Estimated by a model fitted to DFT

compound  case  method  result
4H-SiC  Li interstitial and the K-on-C substitution side by side  surrogate HSE06  binding energy (Fermi level at the conduction band's bottom) 2.27 eV
monoclinic HfO2  Sn_Hf-K_i complex  estimated HSE06  fixed-charge binding energy for Sn_Hf(0) + K_i(+1) → Sn_Hf–K_i(+1) 0.22 eV